Surrogate-model predictions

ZnO (zinc(II) oxide), Y–Ga complex (Y_Zn–Ga_Zn); ML-predicted HSE; binding energy of the complex for (Ga_Zn–Y_Zn)^{2+} from Ga_Zn^{+} + Y_Zn^{+} (isolated defects minus complex) -0.43 eV
AlN (aluminum nitride), Sn–O complex (Sn_Al–O_N); surrogate HSE (remark: shallow levels aren't counted); (2-/0) thermodynamic transition level above the valence band edge 5.26 eV
TiN (Fm-3m), Cr migration by the vacancy mechanism, rock-salt, on N's site, paired with a vacancy of N; ML-predicted r²SCAN; migration barrier 3.56 eV
ZrSiO4 (I41/amd), Al migration by the interstitial mechanism, zircon-type, charge +1; ML-HSE; migration barrier 1.31 eV
ordered zinc-blende In0.5Ga0.5As (P-4m2), diffusion of interstitial Si, 4+ charge state; surrogate HSE; migration barrier 1.48 eV
2H-molybdenum disulphide (P6_3/mmc), O–Ge complex (O_S–Ge_Mo); surrogate HSE; binding energy of the complex for p-type limit, EF = Ev (isolated defects minus complex) 0.12 eV
hexagonal lanthana, C–C complex (C_O–C_O); ML-estimated HSE; binding energy of the complex for (C_O–C_O)^{2-} from C_O^{-} + C_O^{-} (isolated defects minus complex) 1.62 eV
zinc-blende SiGe (F-43m), Fe on Si's site next to Sn on Si's site, an ordered alloy; ML-predicted HSE (remark: shallow levels aren't counted); (0/+) thermodynamic transition level above the valence band edge 0.03 eV
bixbyite indium(III) oxide (Ia-3), diffusion of interstitial Mo, 2+ charge state; surrogate HSE; migration barrier 1.62 eV
monoclinic ZrO2 (P21/c), Lu on Zr's site next to interstitial F; ML-HSE; binding energy of the complex for (Lu_Zr–F_i)^{0} from Lu_Zr^{-} + F_i^{+} (isolated defects minus complex) 1.03 eV
InP (indium(III) phosphide), Ge–Ge complex (Ge_In–Ge_In); ML-predicted HSE; binding energy of the complex for EF = Ev + Eg/2 (isolated defects minus complex) -0.35 eV
α-Al2O3 (R-3c), Na on Al's site next to interstitial Co; estimated HSE (remark: shallow levels aren't counted); (2-/-) thermodynamic transition level above the valence band edge 7.53 eV
zinc-blende GaAs (F-43m), Cl on As's site next to Y on Ga's site; ML-HSE (remark: shallow levels aren't counted); (+/2+) thermodynamic transition level below the conduction band edge 0.43 eV
MgO (magnesia), Li–Hf complex (Li_Mg–Hf_Mg); estimated HSE; binding energy of the complex for (Hf_Mg–Li_Mg)^{0} from Hf_Mg^{+} + Li_Mg^{-} (isolated defects minus complex) 0.59 eV
alpha-quartz silicon dioxide, P–Br complex (P_Si–Br_O); surrogate HSE; binding energy of the complex for (Br_O–P_Si)^{2-} from Br_O^{-} + P_Si^{-} (isolated defects minus complex) 0.76 eV
wurtzite beryllia (P6_3mc), migration of the Br_O–V_O pair, 1+ charge state; estimated r²SCAN; migration barrier 5.11 eV
cubic zinc sulphide, Cr–Sb complex (Cr_i–Sb_Zn); estimated HSE (remark: shallow levels aren't counted); (+/2+) thermodynamic transition level above the valence band edge 1.45 eV
bulk 2H-tungsten diselenide (P6_3/mmc), diffusion of interstitial H, 1- charge state; estimated r²SCAN; migration barrier 0.97 eV
fluorite-type calcium fluoride (Fm-3m), diffusion of interstitial N, neutral charge state; ML-estimated r²SCAN; migration barrier 0.89 eV
Si2N2O (Cmc21), Sn on Si's site next to Ti on Si's site; ML-predicted HSE; binding energy of the complex for (Sn_Si–Ti_Si)^{2-} from Sn_Si^{-} + Ti_Si^{-} (isolated defects minus complex) 0.29 eV
Si (silicon), Mn–Pd complex (Mn_i–Pd_Si); estimated HSE; binding energy of the complex for (Pd_Si–Mn_i)^{+} from Pd_Si^{0} + Mn_i^{+} (isolated defects minus complex) 1.29 eV
rutile stannic oxide (P4_2/mnm), migration of the Y_Sn–V_Sn pair, 5- charge state; surrogate HSE; migration barrier 2.81 eV
GaN (gallium(III) nitride), Co–C complex (Co_i–C_N); ML-HSE; binding energy of the complex for (C_N–Co_i)^{2+} from C_N^{0} + Co_i^{2+} (isolated defects minus complex) 1.74 eV
monoclinic hafnia (P2_1/c), O–Fe complex (O_i–Fe_Hf); surrogate HSE (remark: shallow levels aren't counted); (4-/3-) thermodynamic transition level above the valence band edge 3.82 eV